ML estimates for materials that may not exist

With ML-r²SCAN+U and PBEsol+U, we obtain for SrFe5OsO11 in #62 a low-frequency dielectric constant of 30.1.